{"compound": "CaPtAl", "space_group": "P-62c", "method": "ML-r²SCAN", "electrical resistivity at 300 K [μΩ cm]": 37.2}
{"compound": "Bi1 In1 S2", "space_group": "R-3m", "method": "ML-r²SCAN", "electrical resistivity at 300 K [μΩ cm]": 42.4}
{"compound": "Dy2 In1 Ni2", "space_group": "P4/mbm", "method": "ML-r²SCAN", "electrical resistivity at 300 K [μΩ cm]": 30.5}
{"compound": "B2 C2 Ce1", "space_group": "P4/mbm", "method": "ML-r²SCAN", "electrical resistivity at 300 K [μΩ cm]": 25.8}
{"compound": "Cs2Au", "space_group": "I4/mmm", "method": "ML-r²SCAN", "electrical resistivity at 300 K [μΩ cm]": 44.4}
{"compound": "ordered Nb0.5Ta0.5S", "space_group": "P-6m2", "method": "ML-r²SCAN", "electrical resistivity at 300 K [μΩ cm]": 42.0}
{"compound": "SrFe4Ge6", "space_group": "I-42m", "method": "ML-r²SCAN", "electrical resistivity at 300 K [μΩ cm]": 153}
{"compound": "C1 Mo2 Nb1", "space_group": "Cmcm", "method": "ML-r²SCAN", "electrical resistivity at 300 K [μΩ cm]": 26.9}
{"compound": "Fe1 La3 Tl1", "space_group": "P6_3/mmc", "method": "ML-r²SCAN", "electrical resistivity at 300 K [μΩ cm]": 150}
{"compound": "Ti7N6", "space_group": "R-3", "method": "ML-r²SCAN", "electrical resistivity at 300 K [μΩ cm]": 45.9}
{"compound": "Al6 Th5", "space_group": "Cmmm", "method": "ML-GGA-PBEsol", "electrical resistivity at 300 K [μΩ cm]": 77}
{"compound": "K7 Mg6 Pd14 Sc8 Y1", "space_group": "I-4", "method": "ML-PBEsol + SOC", "electrical resistivity at 300 K [μΩ cm]": 42.9}
{"compound": "Dy2Y3Ag5Sn2Pb3", "space_group": "P63/mmc", "method": "ML-r²SCAN", "electrical resistivity at 300 K [μΩ cm]": 50}
{"compound": "Sc3IrZn3As2", "space_group": "P-62m", "method": "ML-r²SCAN", "electrical resistivity at 300 K [μΩ cm]": 71}
{"compound": "Ho1 La1 Rh2 Zn2", "space_group": "Cmmm", "method": "ML-GGA-PBEsol", "electrical resistivity at 300 K [μΩ cm]": 30.2}
{"compound": "Hf2 S4 Zn1", "space_group": "P-3m1", "method": "ML-PBEsol + SOC", "electrical resistivity at 300 K [μΩ cm]": 96}
{"compound": "Ge4 V3 Zr2", "space_group": "P2_1/c", "method": "ML-r²SCAN", "electrical resistivity at 300 K [μΩ cm]": 61}
{"compound": "Hf4 N5", "space_group": "I4/m", "method": "ML-GGA-PBEsol", "electrical resistivity at 300 K [μΩ cm]": 33.7}
{"compound": "Fe4 La1 Mg1", "space_group": "F-43m", "method": "ML-r²SCAN", "electrical resistivity at 300 K [μΩ cm]": 51}
{"compound": "B1 Hf3 Si2 W3", "space_group": "Pnma", "method": "ML-r²SCAN", "electrical resistivity at 300 K [μΩ cm]": 44.7}
{"compound": "B3 Co7 Dy2", "space_group": "P6/mmm", "method": "ML-r²SCAN", "electrical resistivity at 300 K [μΩ cm]": 50}
{"compound": "C3 Co2 Ti2", "space_group": "P4/mmm", "method": "ML-r²SCAN", "electrical resistivity at 300 K [μΩ cm]": 29.8}
{"compound": "TiGaIr2Rh2O12", "space_group": "C2/m", "method": "ML-r²SCAN", "electrical resistivity at 300 K [μΩ cm]": 66}
{"compound": "Ba1 O3 Rh1", "space_group": "Cmcm", "method": "ML-GGA-PBEsol", "electrical resistivity at 300 K [μΩ cm]": 122}
{"compound": "Fe1 Hf1 Pt4 Y2", "space_group": "F-43m", "method": "ML-r²SCAN", "electrical resistivity at 300 K [μΩ cm]": 40.9}
{"compound": "N3 Ta2 Zr2", "space_group": "P6_3/mmc", "method": "ML-r²SCAN", "electrical resistivity at 300 K [μΩ cm]": 42.4}
{"compound": "Nb8 Rh1 Ti2", "space_group": "C2/m", "method": "ML-GGA-PBEsol", "electrical resistivity at 300 K [μΩ cm]": 55}
{"compound": "Ti2GaSnC", "space_group": "R3m", "method": "ML-GGA-PBEsol", "electrical resistivity at 300 K [μΩ cm]": 16.8}
{"compound": "P1 Pd1 Zr2", "space_group": "P-1", "method": "ML-GGA-PBEsol", "electrical resistivity at 300 K [μΩ cm]": 74}
{"compound": "Ni3 Rh1 Si4", "space_group": "Pm", "method": "ML-r²SCAN", "electrical resistivity at 300 K [μΩ cm]": 22.1}
{"compound": "C2 Fe3 Ge1", "space_group": "P6_3/mmc", "method": "ML-r²SCAN", "electrical resistivity at 300 K [μΩ cm]": 51}
{"compound": "ZrTi", "space_group": "Pm-3m", "method": "ML-r²SCAN", "electrical resistivity at 300 K [μΩ cm]": 61}